Rough figures, taken from calculations and perturbed at random

When a Te_Si substitution beside substitutional Ge on the Si sublattice in silicon is calculated with approximate HSE06, the binding energy (Fermi level at mid-gap) is 0.11 eV.
We ran approximate HSE06 on S on O's site next to interstitial Li in β-Ga2O3 and found that its binding energy (positive if they attract) (S_O(0) + Li_i(+1) → S_O–Li_i(+1)) is 0.13 eV.
We ran approximate HSE06 on a C atom occupying a Si site next to a vacancy on the Si site in β-Si3N4 (remark: C_Si–v_Si can rearrange into a lower defect; v_Si can rearrange into a lower defect) and found that its binding energy (positive if they attract) (C_Si(0) + v_Si(0) → C_Si–v_Si(0)) is 2.75 eV.
When the C vacancy beside Al substituting for Si in 4H-SiC is calculated with approximate HSE06, the defect-pair binding energy for Al_Si(-1) + v_C(+2) → Al_Si–v_C(+1) is 1.42 eV.
When one H atom in an interstitial position with the N_O substitutional defect as its nearest neighbour in hafnon (HfSiO4) is calculated with approximate HSE06, the energy lowering upon pairing, N_O(-1) + H_i(+1) → N_O–H_i(0) is 2.47 eV.
We ran approximate HSE06 on the C_O-Ti_Hf complex in HfZrO4 in Pc (an ordered alloy) (remark: the host may rearrange around C_O–Ti_Hf(+6); C_O–Ti_Hf(+6) may not be converged; the host may rearrange around C_O(+6); C_O(+6) may not be converged; the host may rearrange around Ti_Hf(+2)) and found that its complex binding energy with E_F at the host's own trapped hole's level is 1.12 eV.
We ran approximate HSE06 on an As_B substitution paired with substitutional beryllium on the boron sublattice in cubic BAs in F-43m and found that its binding energy (positive if they attract) (As_B(0) + Be_B(-1) → As_B–Be_B(-1)) is 0.11 eV.
When the Si_Hf-F_i complex in monoclinic HfO2 is calculated with approximate HSE06 (remark: Si_Hf–F_i(+2) can rearrange into a lower defect; Si_Hf–F_i can rearrange into a lower defect; the host may rearrange around Si_Hf–F_i(+2); F_i(+1) can rearrange into a lower defect; F_i can rearrange into a lower defect), the complex binding energy with E_F at the host's own trapped hole's level is 0.58 eV.
When the F_O-In_Zn complex in wurtzite ZnO is calculated with approximate HSE06, the charge-neutral pair binding energy is -0.44 eV.
When the P_Ge-V_Ge pair in quartz-type GeO2 is calculated with approximate HSE06 (remark: P_Ge–v_Ge can rearrange into a lower defect; v_Ge can rearrange into a lower defect), the binding energy (positive if they attract) (P_Ge(+1) + v_Ge(-2) → P_Ge–v_Ge(-1)) is 2.12 eV.
When a nearest-neighbor pair of an O vacancy and a vacancy on the O site in rock-salt MgO is calculated with approximate HSE06, the fixed-charge binding energy (q = +4) is -1.42 eV.
We ran approximate HSE06 on substitutional Ti on the In sublattice beside N in place of one O atom in bixbyite In2O3 (remark: N_O–Ti_In(+5) may not be converged; N_O(+5) may not be converged) and found that its binding energy (positive if they attract) (Fermi level at the host's own trapped hole's level) is -0.96 eV.
We ran approximate HSE06 on the 1NN complex of one Li atom in an interstitial position with a single Ga atom replacing Ge in germanium and found that its binding energy, neutral complex from neutral partners is 1.17 eV.
When a vacancy on the Ge sublattice with a vacancy left by a missing Si atom as its nearest neighbour in zinc-blende SiGe in F-43m (an ordered alloy) is calculated with approximate HSE06 (remark: v_Ge–v_Si(0) can rearrange into a lower defect; v_Ge–v_Si can rearrange into a lower defect; v_Ge(0) can rearrange into a lower defect), the binding energy of the neutral pair is 2.32 eV.
We ran approximate HSE06 on the O_C substitutional defect as a nearest neighbour of the O-on-C substitution in diamond and found that its binding energy (positive if they attract) (O_C(-1) + O_C(-1) → O_C–O_C(-2)) is 3.93 eV.
We ran approximate HSE06 on a N atom occupying an O site paired with Si in place of one Sc atom in cubic Sc2O3 in Ia-3 and found that its complex binding energy for total charge +3 is 0.47 eV.
When a F_N substitution beside B replacing a Ga atom in wurtzite GaN is calculated with approximate HSE06, the binding energy (positive if they attract) (Fermi level at mid-gap) is 0.93 eV.
We ran approximate HSE06 on one Ga atom in place of a host Al atom in the first coordination shell of the Zr_Al substitutional defect in wurtzite AlN and found that its binding energy (positive if they attract) (between neutral defects) is -0.21 eV.
When Si substituting for B next to an extra, interstitial H atom in h-BN in P63/mmc is calculated with approximate HSE06, the equilibrium binding energy at the conduction band's bottom is -0.35 eV.
When the Cl_O-Nb_Zr complex in baddeleyite (ZrO2) is calculated with approximate HSE06, the energy gain upon Cl_O(+1) + Nb_Zr(0) → Cl_O–Nb_Zr(+1) is 0.33 eV.
When a nearest-neighbor pair of a H atom at an interstitial site and a H interstitial in sinoite (Si2N2O) is calculated with approximate HSE06, the binding energy (positive if they attract) (between neutral defects) is 4.66 eV.
When Ge on the Y site next to a missing O atom in cubic Y2O3 in Ia-3 is calculated with approximate HSE06, the binding energy of the +1 complex is 1.84 eV.
When N on O's site next to Zr on Si's site in quartz (SiO2) in P3221 is calculated with approximate HSE06, the defect-pair binding energy for N_O(+1) + Zr_Si(0) + h⁺ → N_O–Zr_Si(+2) is 1.4 eV.
When oxygen in place of one fluorine atom next to a V_Ca vacancy in CaF2 in Fm-3m is calculated with approximate HSE06 (remark: the host may rearrange around O_F–v_Ca(-1); O_F–v_Ca can rearrange into a lower defect; the host may rearrange around v_Ca(0)), the binding energy of the neutral pair is 0.5 eV.